Estimates for ideal, clean interfaces

crystal	method	remark	work of separation [J/m²]
monoclinic Ga$_2$O$_3$(100) with a cubic AuZn(110) overlayer	ML-predicted r2SCAN+rVV10	this method failed a lab check: work of separation	0.71
Fe(110) on top of wurtzite-type GaN(10−10)	ML-predicted r2SCAN+rVV10	this method failed its lab check	2.77
I4/mcm W2B(211) on Fm-3m Ca(100)	ML-predicted r2SCAN+rVV10	-	2.73
orthorhombic Mo$_2$C(101) with a hexagonal Sm(0001) overlayer	ML-predicted r2SCAN+rVV10	-	3.77